Properties predicted by machine learning for real and hypothetical materials (not first-principles results).

ML-r2SCAN with HSE06's shift gives amorphous Co56La19Si16Ti9 oxide (remark: a learned potential made the glass; this method failed a lab check) an estimated Tauc bandgap Eg of 4.1 eV.
ML-r2SCAN with HSE06's shift gives amorphous Sn0.75Zr0.25O2 (remark: a learned potential made the glass; this method failed a lab check) an estimated Tauc bandgap Eg of 3.0 eV.